Approximate values: calculated results with some random noise added.

For the ΔSBH for electrons of interstitial B in the amorphous film of an a-Ti0.50Si0.50/Si contact (site 2, 1 Ti and 2 Si neighbors, sample 4), approximate r2SCAN (VASP, relaxed) yields about 0.3 eV.
The ΔSBH for electrons that approximate HSE06 + spin-orbit coupling assigns to the B-on-Si defect in atomic layer 3 (site 2, next to 4 Si atoms) of the Si/amorphous Ti0.33Si0.67 junction, sample 3 is 0.78 eV.
Note that the approximate r2SCAN (VASP, relaxed) ΔSBH for electrons for interstitial sulfur occupying a film void with 1 Ti, 3 Ge and 3 Si neighbours (site 1) in wide model 3 of the amorphous Ti0.50(Si,Ge)0.50-on-Si0.5Ge0.5 contact is about 0.0 eV.
If you need the ΔSBH for electrons for Ga_Si at film site 11 (coordinated by 7 Ti and 2 Si) of the a-Ti0.50(Si,Ge)0.50/Si0.5Ge0.5 contact (sample 7), approximate r2SCAN (VASP, relaxed, k points: 4) gives 0.0 eV.
